Estimates for ideal, clean interfaces

Within surrogate r2SCAN+rVV10, fcc Ni(111) on top of hexagonal Sc$_5$Si$_3$(0001) is found to have a work of separation of 3.6 J/m².
Within surrogate r2SCAN+rVV10, cubic LaRu$_2$(100) on top of cubic GaAs(110) (remark: this method failed a lab check: work of separation) is found to have a work of separation of 2 J/m².
Within surrogate r2SCAN+rVV10, β-Mn-type Mo$_3$Al$_2$C(100) on top of tetragonal Sr$_4$As$_2$O(001) (remark: this method failed a lab check: work of separation) is found to have a work of separation of 1.8 J/m².
orthorhombic VB(010) on top of rock-salt GdSb(100) was studied in surrogate r2SCAN+rVV10, where its work of separation equals 2.7 J/m².